Estimated by a model fitted to DFT

With ML-predicted r²SCAN+rVV10, we obtain for orthorhombic Rb2ZnCl4 (011) on top of hexagonal MgTe (10-10) a work of separation per unit area of 0.35 J/m².
With ML-predicted r²SCAN+rVV10, we obtain for monoclinic Pt3Si (11-1) on top of hexagonal NbB2 (11-20) a work of separation per unit area of 3.96 J/m².
Calculations on P-3m1 Ag2F(10-10) on Fd-3m Ge(111) with ML-predicted r²SCAN+rVV10 (remark: this method failed a lab check: work of separation) yield a work of separation per unit area of 1.65 J/m².
Calculations on WC-type MoP (10-10) on top of cubic YZn (100) with ML-predicted r²SCAN+rVV10 yield a work of separation per unit area of 3.8 J/m².
Calculations on tetragonal Ta2Si (112) on top of hexagonal Ru (10-11) with ML-predicted r²SCAN+rVV10 yield a work of separation per unit area of 5.37 J/m².
Calculations on tetragonal Fe2B (101) on top of orthorhombic Ru2Si (001) with ML-predicted r²SCAN+rVV10 yield a work of separation per unit area of 4.27 J/m².
With ML-predicted r²SCAN+rVV10, we obtain for WC-type MoP (10-11) on top of tetragonal NbAs (001) a work of separation per unit area of 4.25 J/m².
With ML-predicted r²SCAN+rVV10, we obtain for cubic LuS (100) on top of rhombohedral NaYS2 (10-14) (remark: this method failed a lab check: work of separation) a work of separation per unit area of 0.49 J/m².
Calculations on tetragonal NdOBr (001) on top of perovskite PrScO3 (101) with ML-predicted r²SCAN+rVV10 yield a work of separation per unit area of 0.61 J/m².
Calculations on tetragonal HgCdTe2 (001) [zincblende (100)] on top of rock-salt MgO (100) with ML-predicted r²SCAN+rVV10 yield a work of separation per unit area of 0.33 J/m².
With ML-predicted r²SCAN+rVV10, we obtain for cubic LaPd3 (100) on top of CsCl-type LiTl (111) a work of separation per unit area of 2.55 J/m².
Calculations on hexagonal CrSb (0001) on top of tetragonal TiSb2 (112) with ML-predicted r²SCAN+rVV10 yield a work of separation per unit area of 1.99 J/m².
With ML-predicted r²SCAN+rVV10, we obtain for hexagonal VB2 (10-12) on top of cubic SrMg (110) a work of separation per unit area of 2.22 J/m².
Calculations on bcc Ta (110) on top of orthorhombic BaCl2 (001) with ML-predicted r²SCAN+rVV10 (remark: this method failed a lab check: work of separation) yield a work of separation per unit area of 0.69 J/m².
Calculations on hexagonal Hf5Si3 (10-10) on top of fcc Rh (110) with ML-predicted r²SCAN+rVV10 yield a work of separation per unit area of 5.86 J/m².
Calculations on Pd (111) on top of Mo2N (001) with ML-predicted r²SCAN+rVV10 (remark: this method has passed no lab check, and failed one on pairs that react) yield an interface separation energy of 3.77 J/m².
With ML-predicted r²SCAN+rVV10, we obtain for orthorhombic Ti3B4 (001) on top of cubic LaMg2 (100) a work of separation per unit area of 2.1 J/m².
With ML-predicted r²SCAN+rVV10, we obtain for hexagonal PdTe (10-10) on top of α-Pa (110) a work of separation per unit area of 2.93 J/m².
With ML-predicted r²SCAN+rVV10, we obtain for A15 Cr3Si (100) on top of fcc Pt (111) a work of separation per unit area of 4.9 J/m².
With ML-predicted r²SCAN+rVV10, we obtain for I4mm BaSrTi2O6(110) [perovskite (100)] on P4/nmm NdOBr(001) a work of separation per unit area of 0.46 J/m².
With ML-predicted r²SCAN+rVV10, we obtain for Ag(001) on WC-ended W2C(110) (ζ-Fe2N structure) (remark: this method has passed no lab check, and failed one on pairs that react) an interface separation energy of 2.37 J/m².
Calculations on Fd-3m Ge(111) on Pnma SnSe(100) with ML-predicted r²SCAN+rVV10 yield a work of separation per unit area of 0.82 J/m².
Calculations on half-Heusler YNiSb (110) on top of cubic TbNiSb (110) with ML-predicted r²SCAN+rVV10 yield a work of separation per unit area of 2.84 J/m².
With ML-predicted r²SCAN+rVV10, we obtain for Al3Sc (111) on top of rutile-structured TiO2 (100) (remark: this method failed a lab check: a work of adhesion's change between two substrates) an interface separation energy of 1.19 J/m².
With ML-predicted r²SCAN+rVV10, we obtain for tetragonal Hf3Si2 (110) on top of L10 MnPt (101) a work of separation per unit area of 3.78 J/m².
Calculations on R-3m Sb(0001) on Fm-3m Pd(111) with ML-predicted r²SCAN+rVV10 yield a work of separation per unit area of 2.16 J/m².
With ML-predicted r²SCAN+rVV10, we obtain for orthorhombic GeSe (001) on top of hexagonal PbI2 (0001) a work of separation per unit area of 0.17 J/m².
Calculations on rhombohedral RbHoSe2 (0001) on top of hexagonal CdS (0001)A with ML-predicted r²SCAN+rVV10 yield a work of separation per unit area of 0.28 J/m².
Calculations on cubic YPd3 (100) on top of rhombohedral LaCuO3 (01-12) with ML-predicted r²SCAN+rVV10 yield a work of separation per unit area of 4.75 J/m².
Calculations on Ca (111) on top of MoN-terminated MoN (11−20) with ML-predicted r²SCAN+rVV10 (remark: this method has passed no lab check, and failed one on pairs that react) yield an interface separation energy of 2.41 J/m².
With ML-predicted r²SCAN+rVV10, we obtain for rhombohedral BiFeO3 (11-20) on top of cubic GaP (110) a work of separation per unit area of 1.57 J/m².
With ML-predicted r²SCAN+rVV10, we obtain for AuCu3-type TmIn3 (110) on top of orthorhombic Pt2Ge3 (100) a work of separation per unit area of 2.52 J/m².